formula; method; remark; Young's modulus of elasticity [GPa]
amorphous Cu66Hf34 oxynitride with 32% N; ML-r²SCAN+rVV10; a learned potential made the glass; 105
Ge24As14S43Se19 glass; ML-r²SCAN+rVV10; a learned potential made the glass; 16.3